Values estimated by a neural network (not simulated directly)

Calculations on tetragonal CaInGaN2 (I4/mmm, No. 139) with ML-r2SCAN, quasi-harmonic to first order yield a mean linear thermal expansion coefficient at room temperature from r2SCAN of 12 ×10⁻⁶ K⁻¹. With an ML model of a dielectric-dependent hybrid with spin–orbit coupling, we obtain for β-Al1.25In0.5Ga0.25O3/β-Al1.5Ga0.5O3 on β-Ga2O3(010) (remark: this method failed a lab check) a conduction-band offset (β-Al1.5Ga0.5O3 minus β-Al1.25In0.5Ga0.25O3) of 1.1 eV. Calculations on monoclinic AgZn(CO3)(OH) (Pc, No. 7) with ML-r²SCAN yield a hole effective mass mh* of 5 mₑ. With ML-r²SCAN, we obtain for monoclinic Ba2LaSbO6 (C2/m, No. 12) (remark: without LO-TO splitting) a top zone-centre optical mode of 722 1/cm. Calculations on a tetragonal Nb2MnRu(112) slab (P4/mmm, No. 123) with ML-RPBE yield a ΔE_CO* (RPBE) of -2.0 eV. Calculations on amorphous (TiO2)0.773(Ta2O5)0.227 with ML-r²SCAN (remark: a learned potential made the glass) yield a low-frequency dielectric constant of 26. Calculations on hexagonal CeTaH2Br4 (P-6m2, No. 187) with ML-r2SCAN+rVV10 yield a hole effective mass mh* of 14 mₑ. Calculations on triclinic Fe4Ta2O9 (P-1, No. 2) with ML-r²SCAN yield an electronic dielectric constant of 5.4. With ML-r2SCAN+rVV10 with HSE06 band edges, we obtain for Fm-3m NaI(100) on R-3m RbYS2(10-14) a valence-band offset (NaI minus RbYS2) of -0.4 eV. Calculations on hexagonal Zr(0001) on a tetragonal CoSn2(100) substrate with ML-r2SCAN+rVV10 (remark: this method failed a lab check) yield a work of separation of 2.9 J/m^2. With ML-r²SCAN, we obtain for tetragonal Co3B4 (P-4m2, No. 115) an intrinsic resistivity at 300 K of 28 uOhm cm. Calculations on amorphous Si0.86Sr0.14O1.307N0.369 with ML-r2SCAN+rVV10 (remark: a learned potential made the glass) yield a mass density of 2.8 g/cm³. Calculations on a-Zr0.8Ge0.2O2 on Si with ML-r2SCAN with hybrid band edges (remark: a learned potential made the glass; this method failed a lab check) yield a conduction-edge offset (Zr0.8Ge0.2O2 minus Si) of 1.2 eV. With ML-r2SCAN+rVV10, we obtain for monoclinic Cd3Se2S (Cc, No. 9) a shear modulus of 15 GPa. Calculations on Ba2CeNpS6 (P21/c) with ML-r2SCAN+rVV10 yield a shear modulus of 24 GPa. With ML-HSE, we obtain for monoclinic AgCuHgSiS4 (Pc, No. 7) an electronic dielectric constant of 6.4. Calculations on amorphous (SiO2)0.725(Y2O3)0.135(CaO)0.105(Na2O)0.035 with ML-r2SCAN+rVV10 (remark: a learned potential made the glass) yield a tensile modulus of 75 GPa. With ML-r²SCAN, we obtain for cubic Zr5Al13BPd6 (Fm-3m, No. 225) an E_form of -0.8 eV per atom. With ML-r2SCAN+rVV10, we obtain for amorphous Al56Ga9Ag4Se31 (at.%) (remark: a learned potential made the glass) a tensile modulus of 67 GPa. Calculations on monoclinic Rb2Ti2O5 (C2/m, No. 12) with ML-HSE yield a predicted band-gap energy of 5.1 eV. With ML-r²SCAN, we obtain for amorphous Si63Ta37 oxynitride with 19% N (remark: a learned potential made the glass) a formation energy per atom of -2.5 eV per atom. With ML-r2SCAN+rVV10, we obtain for orthorhombic LiSi2P3 (Cmc21, No. 36) a shear modulus of 40 GPa. Calculations on monoclinic CaC5H2O4N2·H2O (P21/c, No. 14) with ML-r²SCAN (remark: without LO-TO splitting) yield a top zone-centre optical mode of 3568 1/cm. With ML-r2SCAN+rVV10, we obtain for Sr6Sb3PS16 (R-3m) an αV/3 at room temperature of 18 ×10⁻⁶ K⁻¹.